crystal  symmetry  case  theory  result
Ga(010)/rock salt-type KCl(110) stack  -  -  ML-r2SCAN+rVV10  interface spacing 2.8 Å
Mg3V2O8  Cmce, orthorhombic  -  ML-DFT-r2SCAN  polaronic electron mass 14 m_e
Sc2NiGe2  C2/m  -  ML-DFT-r2SCAN  abs. cross section per particle volume (small sphere in water, 700–1350 nm) 6.1 μm²/μm³
Mg2Ni4SnAs3  P-4m2, tetragonal  -  ML-DFT-r2SCAN  L* (CIELAB colour) 73
AgZn2CrTe4  I-42m  (110) surface  ML-r2SCAN+rVV10  estimated surface electronic gap 0.5 eV
BaCu2GeS4  P1, triclinic  -  ML-r2SCAN+rVV10 shifted to the HSE06 gap  long-wavelength refractive index 2.5
LaHfS2N  I2_12_12_1, orthorhombic  -  ML-DFT-r2SCAN  binding energy of the hole polaron 65 meV
Ba2TiSe4  P21/m  -  ML-DFT-HSE06  optical reflectivity at photon energies below Eg 0.16